monoclinic yttrium nickel germanide Y$_{11}$Ni$_{4}$Ge$_{6}$ (#12)
functional: ML-r2SCAN
smallest principal value of unscreened ħω_p: 1.08 eV